At the ML-DFT-r2SCAN level, Y₄InN₂S (P6̄m2) shows a Poisson ratio (ν) of 0.227.